amorphous Ge25Si13Se62 was studied in ML-HSE06 (remark: a learned potential made the glass), where its estimated gap without tail states equals 2.35 eV.